ML-r²SCAN+rVV10 gives trigonal InGePrS (P3m1) (at T = 300 K) a lattice thermal conductivity κl in the absence of isotopic disorder of 4.6 W/mK.